Learned estimates of DFT results for possibly hypothetical materials (not first-principles results):

Calculations on C2/m NbSb2(001) on R3m InGaZnO4(11-20) with ML-r2SCAN+rVV10 with HSE06 band edges (remark: this method failed a lab check) yield an electron barrier of -0.07 eV. Calculations on NaPt₂(AsO₄)₃ (R3̄c) with ML-r2SCAN yield a static permittivity of 8.1. With ML-r2SCAN, we obtain for the HfSiO₄–Al₃Zr interface (remark: a learned potential made the glass; this method failed a lab check) an effective work function of 3.88 eV. Calculations on amorphous Si78Mo22 oxynitride with 20% N with ML-r2SCAN with HSE06's shift (remark: a learned potential made the glass; this method failed a lab check) yield a predicted Tauc gap of 3.88 eV. With ML-GW (G0W0@HSE06), we obtain for Na6Hg4O5 (Pn-3m) a predicted band gap of 3.18 eV. Calculations on half-Heusler HfRhBi with ML-r2SCAN yield a bulk modulus of 139 GPa. With ML-r2SCAN+rVV10 with HSE06 band edges, we obtain for 1L-MoSi₂N₄ in contact with Re (0001) (remark: this method failed a lab check) an electron barrier of 0.29 eV. Calculations on the LiBr (100) [Fm3̄m]/Ta₃N₅ (110) [Cmcm] interface with ML-r2SCAN+rVV10 (remark: this method failed a lab check) yield a work of separation of 0.57 J/m².